Machine-learning estimates, not calculations

surrogate r2SCAN+rVV10 predicts that ζ-Fe2N-type Mo2C(101) covered by Cu(001) (remark: this method has passed no lab check, and failed one on pairs that react) has a separation work of 3.23 J m-2.

surrogate r2SCAN+rVV10 gives R-3c LaCuO3(10-14) on Pm-3m SrHg(110) an ideal work of separation (W_sep) of 2.92 J m-2.